Machine-learning estimates, not calculations

Calculations on a substitutional Sb impurity at the Al site next to a substitutional Hf impurity at the Al site in alpha-aluminium oxide (space group R-3c, rhombohedral) with estimated HSE06 hybrid DFT (remark: shallow levels aren't counted) yield a trap depth Ec − Et (2−/3−) of 0.48 eV.
Calculations on the O self-interstitial next to a substitutional Br impurity at the O site in m-hafnium dioxide with surrogate HSE06 hybrid DFT (remark: shallow levels aren't counted) yield a trap depth Ec − Et (+/−) of 3.45 eV.
With ML-predicted HSE06 hybrid DFT, we obtain for N in an interstitial position next to Fe in an interstitial position in 4H-carborundum (remark: shallow levels aren't counted) a trap depth Ec − Et (2+/+) of 2.86 eV.